Crystal  Symmetry  Method  Remark  Result
ordered Ta1.5Nb1.5B2  No. 38  ML-r2SCAN meta-GGA  -  G 194 GPa
Si0.5B0.22N0.28 glass (3.254 g/cc)  -  ML-r²SCAN+rVV10  a learned potential made the glass  Young's modulus (Y) 271 GPa
InxGa1−xAs (x = 0.5625)/MgS1−xTex (x = 0.375), pseudomorphic on InAs0.9375P0.0625(001)  -  ML-HSE06 + SOC  this method failed a lab check  conduction band offset of MgS0.625Te0.375 with respect to In0.5625Ga0.4375As 1.45 eV
Cu3Au(111)/InTaO4(010) stack  -  ML-r²SCAN+rVV10 with HSE06 band edges  -  barrier height ΦBn 2.10 eV